# Approximate values from a learned model (not first-principles results)

Compound	Space group	System	Functional	Remark	Result
In3Ru	P42/mnm	Ge incorporated on the In sublattice	ML-DD-RSH-CAM	further charges may be stable	(0/1+) defect level above the top of the valence band 0.47 eV
Nb2RuO6	Amm2	-	ML-r2SCAN, from the Fermi surface	-	average plasma frequency 0.84 eV
zinc metal	I4/mmm	dilute Hf impurity	ML-r²SCAN	-	solution enthalpy referenced to the pure solute element -0.30 eV
In0.125Ga0.875As0.75P0.25–GaAs heterointerface (substrate: AlAs(001))	-	-	ML-HSE06+SOC	this method failed a lab check	barrier height for electrons going from the first layer to the second layer 0.01 eV